Values estimated by a neural network for materials that may not exist (not simulated directly)

ML-DFT-r2SCAN run on titanium germanide (Ti₁₀Ge₇) (space group P4̄m2) finished: electron-phonon resistivity at 300 K = 105 uOhm cm
ML-DFT-r2SCAN run on crystalline Ta3Pb on amorphous HfSiO4 (remark: a learned potential made the glass; this method failed a lab check) finished: EWF = 4.2 eV